## Zr<sub>2</sub>SrO<sub>5</sub> [C2/m]
ML-r2SCAN results
electron effective mass: 0.99 m_e

## Ga<sub>26</sub>Sb<sub>4</sub>Te<sub>59</sub>Se<sub>11</sub> glass (at.%)
an ML model of a learned potential results
mass density (ρ): 5.30 g/cm^3

## ZrMo2O8 [C2/c], Mo on Zr's site
ML-r2SCAN with HSE06 band edges results
remark: further charges may be stable
(+/0) charge transition level above the VBM: 2.98 eV

## YZn2PN4 [I-42m]
ML-r2SCAN results
rigidity modulus: 80 GPa

## BeO(11−20)/Pt<sub>3</sub>Sn(111) interface
ML-r2SCAN+rVV10 with HSE06 band edges results
Schottky barrier Φ<sub>n</sub>: 5.54 eV

## Al<sub>3</sub>ZnY [I4mm]
ML-PBEsol results
resistivity ρ at 300 K: 18.1 μΩ cm

## amorphous SiO<sub>2</sub>–HfO<sub>2</sub> dielectric stack incorporating a layer of Al–Pb–O with cation fractions of 75% Al and 25% Pb
ML-r2SCAN results
remark: a learned potential made the glass; this method failed a lab check; the HfO2 is largely crystalline
threshold voltage shift: -0.209 V

## AgPtPd<sub>2</sub>Ba<sub>6</sub>(01-15) [R3]
ML-r2SCAN results
E<sub>vac</sub> − E<sub>F</sub>: 2.35 eV

## Hf<sub>0.56</sub>Al<sub>0.44</sub>O<sub>1.29</sub>N<sub>0.32</sub> glass
ML-r2SCAN with HSE06's shift results
remark: a learned potential made the glass; this method failed a lab check
estimated optical band gap E<sub>g</sub> from the Tauc plot: 4.23 eV

## Co<sub>2</sub>MnGa(100) [Fm-3m] with an Al(100) [Fm-3m] overlayer
ML-r2SCAN+rVV10 results
remark: this method failed a lab check
work of separation per unit area: 5.17 J/m2

## (SrO)<sub>0.48</sub>(SiO<sub>2</sub>)<sub>0.32</sub>(MgO)<sub>0.2</sub> glass
ML-r2SCAN results
remark: a learned potential made the glass
estimated bandgap with tail states: 3.98 eV

## Tl<sub>12</sub>Si<sub>5</sub>O<sub>16</sub> [I23]
ML-r2SCAN results
ΔE<sub>f</sub>: -1.76 eV/atom

## Sc5Si3 [P63/mcm]
ML-r2SCAN results
remark: without LO-TO splitting
highest-frequency Γ mode without LO–TO splitting: 364 cm⁻¹

## C<sub>5</sub>H<sub>11</sub>NO<sub>5</sub>S [P-1]
ML-r2SCAN+rVV10 results
rigidity modulus: 7.8 GPa

## Ac<sub>2</sub>TlRb<sub>3</sub>S<sub>6</sub> [C2/m]
ML-HSE06 results
estimated energy gap: 2.01 eV

## ordered Ga<sub>0.5</sub>Al<sub>0.5</sub>P [R3m], P self-interstitial (P<sub>i</sub>)
ML-r2SCAN with HSE06 band edges results
remark: further charges may be stable
(0/-) charge transition level above the VBM: 1.24 eV

## Yb5Ga15Rh12O48 [Ia-3d]
ML-r2SCAN, without spin-orbit coupling, over all directions results
electron effective mass: 39 m_e

## antiperovskite InCo<sub>3</sub>N
ML-r2SCAN results
ΔE<sub>f</sub>: -0.01 eV/atom

## κ-Al<sub>2</sub>O<sub>3</sub>, Al-site Gd (Gd<sub>Al</sub>)
ML-r2SCAN with HSE06 band edges results
remark: further charges may be stable; 4f levels left out
(+/0) charge transition level above the VBM: 1.13 eV

## CaAg<sub>2</sub>Br<sub>4</sub> [I-42m]
ML-r2SCAN+rVV10 results
hole effective mass: 2.07 m_e

## SrZrO3/BiYO3 on PbHf0.75Sn0.25O3(001)
an ML model of a dielectric-dependent hybrid + SOC results
remark: this method failed a lab check
barrier height for holes going from SrZrO<sub>3</sub> to BiYO<sub>3</sub>: -1.47 eV

## GaTcAu3O10 [I4/m]
ML-r2SCAN+U and HSE06 results
static k value: 11.0

## SnPt<sub>3</sub>Tl<sub>2</sub>S<sub>6</sub> [P-3m1]
ML-r2SCAN results
ε<sub>elec</sub> from r2SCAN: 9.3

## Zn<sub>6</sub>RhCa<sub>2</sub> [P-3m1], neutral vacant Rh site (Va<sub>Rh</sub>), at the Rh-rich extreme
ML-r2SCAN results
defect formation enthalpy ΔH<sub>f</sub>: 1.80 eV

## β-Ga<sub>2</sub>O<sub>3</sub>(100)/ScRh interface
ML-r2SCAN results
specific interface energy γ<sub>i</sub>: -2.76 J/m2

## LuCaNaF<sub>6</sub> [P1]
ML-r2SCAN results
electron effective mass: 0.57 m_e

## SrPdC<sub>4</sub>N<sub>4</sub> [I4/m]
ML-r2SCAN+rVV10 results
electron effective mass: 1.44 m_e

## Nb<sub>7</sub>Hf<sub>7</sub>Ge<sub>16</sub>(01-12) [R3m]
ML-PBEsol results
E<sub>vac</sub> − E<sub>F</sub>: 4.25 eV

## Al<sub>0.45</sub>Si<sub>0.41</sub>P<sub>0.14</sub>O<sub>0.98</sub>N<sub>0.58</sub> glass
ML-r2SCAN with HSE06's shift results
remark: a learned potential made the glass; this method failed a lab check
estimated optical band gap E<sub>g</sub> from the Tauc plot: 5.33 eV

## ZnO(11−20)/CoAl(110) interface
ML-r2SCAN+rVV10 with HSE06 band edges results
Schottky barrier Φ<sub>n</sub>: -0.10 eV

## amorphous As14S60Si26
ML-r2SCAN+rVV10 results
remark: a learned potential made the glass
formation energy per atom: -0.44 eV/atom

## W(111) [Im-3m] on a Li<sub>3</sub>Sb(111) [Fm-3m] substrate
ML-r2SCAN+rVV10 with HSE06 band edges results
remark: this method failed a lab check
Schottky barrier Φ<sub>n</sub>: 0.34 eV